Estimates, from a fitted model

For each compound: ML-estimated thermal conductivity λ [W/(m K)]; ML-estimated polycrystalline bulk modulus [GPa]
GaRbSe2 = 1.47, 23.8
LiTl3O2 = 1.67, 24.7
Hf2Tb2SiO9 = 2.25, 178
SrS0.98In0.02 = 7.4, 55
Fe2Ge2O7 = 8.4, 122
Mn3Ge2Te6 = 1.60, 28.3
TlLaS2 = 1.22, 39.9
Ga2Nb5K2S12 = 1.24, 46.3
pyrochlore Zr2Tb2O7 = 1.94, 169
ZrSiF = 8.2, 127
HfSbS = 9.9, 96
Zr3MnZn4SeS10 = 1.39, 64
Ba0.3Ca0.7Zn2Sb2 = 1.72, 49.1
CuSbSCl2 = 0.95, 35.3
Pb3FeIn3Ta4S17 = 0.98, 46.8
Pt2YbP2 = 15.6, 152
ScTiFeAu4 = 3.46, 153
AgInSeO = 1.10, 69
ZrEuF6 = 1.99, 33.5
Ca2H2Se2O9 = 1.92, 54
FeSbSe = 5.9, 101
Cu0.55Ag0.36K0.04InTe2 = 1.33, 37.5
ErYO3 = 4.20, 154
SiAs3 = 15.3, 47.4